Calculated results with some random noise added

A V_{N}-Be_{B} pair in cubic BN was studied in approximate HSE06, where its E(+2/+1) - E_VBM equals 0.49 eV.
A F_{i}-N_{O} pair in monoclinic HfO2 was studied in approximate HSE06 (remark: N_O–F_i(+4) can rearrange into a lower defect; the host may rearrange around N_O–F_i(+4); N_O–F_i(+3) can rearrange into a lower defect; the host may rearrange around N_O–F_i(+3); N_O–F_i can rearrange into a lower defect), where its E(+4/+3) - E_VBM equals 1.23 eV.
C on O's site next to Ca on Ga's site in beta-Ga2O3 [C2/m] was studied in approximate HSE06, where its E(0/−2) - E_VBM equals 4 eV.
F on O's site next to a vacancy of O in theta-Al2O3 [C2/m] was studied in approximate HSE06 (remark: at or just beyond a band edge in HSE06), where its E(−1/−2) - E_VBM equals 7.19 eV.
Within approximate HSE06, a N_{O}-F_{O} pair in ordered Hf0.5Zr0.5O2 [Pc, monoclinic] (an ordered alloy) (remark: the host may rearrange around F_O–N_O(+6); F_O–N_O(+6) may not be converged) is found to have an E(+6/+4) - E_VBM of 1.22 eV.
A N_{O}-Al_{Zn} pair in indium gallium zinc oxide (InGaZnO4) [P2/m, monoclinic] (an ordered alloy) was studied in approximate HSE06, where its E(+1/0) - E_VBM equals 1.37 eV.
A Re_{W}-O_{S} pair in 2H-WS2 was studied in approximate HSE06 (remark: at or just beyond a band edge in HSE06), where its E(0/−1) - E_VBM equals 1.87 eV.
A Si_{B}-As_{B} pair in c-BAs was studied in approximate HSE06, where its E(+2/+1) - E_VBM equals 1.08 eV.
An O_{i}-P_{Ge} pair in zinc-blende Si0.5Ge0.5 (an ordered alloy) was studied in approximate HSE06, where its E(+1/−1) - E_VBM equals 1.23 eV.
Within approximate HSE06, a V_{Ga}-Sc_{Ga} pair in wurtzite GaN [P6_3mc, hexagonal] (remark: Sc_Ga–v_Ga can rearrange into a lower defect) is found to have an E(+1/0) - E_VBM of 0.78 eV.
F on O's site next to Y on Ge's site in α-quartz GeO2 [P3121] was studied in approximate HSE06, where its E(+1/0) - E_VBM equals 1.02 eV.
Within approximate HSE06, P_{In} in ZB InP is found to have an E(+2/+1) - E_VBM of 1.07 eV.
Within approximate HSE06, Ti on Si's site next to a vacancy of N in β-Si3N4 [P63/m] is found to have an E(−2/−3) - E_VBM of 5.77 eV.
A H_{i}-Al_{Ti} pair in tetragonal SrTiO3 was studied in approximate HSE06 (remark: sensitive to the host's soft mode; the perfect host can distort, which the reference lacks), where its E(+1/0) - E_VBM equals 0.37 eV.
Within approximate HSE06, a defect pair of vanadium incorporated on the Si sublattice and F incorporated on the C sublattice in 4H-SiC is found to have an E(+2/0) - E_VBM of 1.21 eV.
Si on Sc's site next to Si on Sc's site in cubic Sc2O3 [Ia-3] was studied in approximate HSE06 (remark: some electrons of Si_Sc–Si_Sc(-4) may be the host's own), where its E(−2/−4) - E_VBM equals 5.98 eV.